tetragonal CsLiTe (P4/nmm) by ML-r2SCAN → ionic permittivity 4.05
trigonal calcium antimonide (P-3m1) by ML-r2SCAN and r2SCAN+rVV10 → ionic permittivity 7.1